Estimated by a model fitted to DFT

Crystal & Functional & Remark & Work of separation [J/m²] \\
\hline
BaSnO$_{3}$(100)/KYS$_{2}$(0001) interface & ML-estimated r2SCAN+rVV10 & - & 0.73 \\
NbP(101)/CuGaO$_{2}$(11-20) interface & ML-estimated r2SCAN+rVV10 & this method failed a lab check: work of separation & 1.71 \\
Fd-3m ZnGa2O4(100) on Pbam PbZrO3(001) & ML-estimated r2SCAN+rVV10 & - & 1.94 \\
LaSe(100)/PbSe(100) interface & ML-estimated r2SCAN+rVV10 & this method failed a lab check: work of separation & 1.13 \\
Ca$_{3}$WO$_{6}$(10-1)/CdTe(110) interface & ML-estimated r2SCAN+rVV10 & - & 0.53 \\
I4/mcm Ta5Ge3(110) on Fm-3m LuS(100) & ML-estimated r2SCAN+rVV10 & - & 2.09 \\
Fm-3m HfC(100) on Pm-3m ThTe(110) & ML-estimated r2SCAN+rVV10 & - & 1.6 \\
C2/m NbSb2(20-1) on R-3m SnSb2Te4(0001) & ML-estimated r2SCAN+rVV10 & this method failed a lab check: work of separation & 0.4 \\
La(001)–TiO2-terminated SrTiO$_{3}$(001) interface & ML-estimated r2SCAN+rVV10 & this method failed a lab check: a work of adhesion's change between two substrates & 2.6 \\
HoN(100)/K$_{2}$PdCl$_{4}$(001) interface & ML-estimated r2SCAN+rVV10 & - & 0.48 \\
Ag(001)–SrSnO$_{3}$(001) interface & ML-estimated r2SCAN+rVV10 & this method failed a lab check: a work of adhesion's change between two substrates & 1.18 \\
Mo(110)/Pt$_{2}$Si(101) interface & ML-estimated r2SCAN+rVV10 & - & 3.85 \\